Nd3Ir3Zn8 (Immm)
functional: ML-DFT (r2SCAN)
elastic constant (C11): 154 GPa

SnGe3O4 (Pm)
functional: ML-r2SCAN+rVV10 and r2SCAN
elastic constant (C11): 91 GPa

LaAgO₃ (No. 57)
functional: ML-DFT (r2SCAN)
elastic constant (C11): 152 GPa

MgIn₅Ni₈ (No. 216)
functional: ML-DFT (r2SCAN)
elastic constant (C11): 187 GPa

Ti₆Mn₃Pd₃Rh₂₀ (No. 123)
functional: ML-DFT (r2SCAN)
elastic constant (C11): 337 GPa

Tl₄Ce₃YS₈ (No. 166)
functional: ML-r2SCAN+rVV10
elastic constant (C11): 84 GPa

BaRuCl₆ (No. 15)
functional: ML-r2SCAN+rVV10
elastic constant (C11): 39 GPa

Ba₄CaAg (No. 15)
functional: ML-DFT (r2SCAN)
elastic constant (C11): 19 GPa